Task: estimate the ML-r2SCAN meta-GGA result for Sr2Mn2Ge3Pt3 (space group Cm).
Answer: imaginary part of the dielectric constant due to interband transitions at 3 eV 11

Task: estimate the ML-r2SCAN meta-GGA result for orthorhombic Mg2Ag5Zn (space group Pbam).
Answer: imaginary part of the dielectric constant due to interband transitions at 3 eV 5.9

Task: estimate the ML-r2SCAN meta-GGA result for rhombohedral Sc4RuIr2 (space group R-3m).
Answer: imaginary part of the dielectric constant due to interband transitions at 3 eV 11

Task: estimate the ML-r2SCAN meta-GGA result for cubic Tb4CuAl12 (space group Im-3m).
Answer: imaginary part of the dielectric constant due to interband transitions at 3 eV 19

Task: estimate the ML-r2SCAN meta-GGA result for orthorhombic NiGeSb6Au5 (space group Immm).
Answer: imaginary part of the dielectric constant due to interband transitions at 3 eV 12

Task: estimate the ML-r2SCAN meta-GGA result for monoclinic BaAs2YS4 (space group P2/m).
Answer: imaginary part of the dielectric constant due to interband transitions at 3 eV 4.4

Task: estimate the ML-r2SCAN meta-GGA result for Ta6RuRh5 (space group Immm).
Answer: imaginary part of the dielectric constant due to interband transitions at 3 eV 21

Q: What does ML-r2SCAN meta-GGA give for tetragonal Sc2CuAu2ZnNi2 (space group P-4m2)?
A: The imaginary part of the dielectric constant due to interband transitions at 3 eV is 10.

Q: What does ML-r2SCAN meta-GGA give for orthorhombic SrMg2Zn (space group Cmcm)?
A: The imaginary part of the dielectric constant due to interband transitions at 3 eV is 5.2.

Task: estimate the ML-r2SCAN meta-GGA result for hexagonal Ti6MnSi2 (space group P-62m).
Answer: imaginary part of the dielectric constant due to interband transitions at 3 eV 18

Q: What does ML-r2SCAN meta-GGA give for tetragonal Sc2TaGeAu5 (space group P4/nmm)?
A: The imaginary part of the dielectric constant due to interband transitions at 3 eV is 13.

Task: estimate the ML-r2SCAN meta-GGA result for hexagonal Zr6GaSi2 (space group P-62m).
Answer: imaginary part of the dielectric constant due to interband transitions at 3 eV 13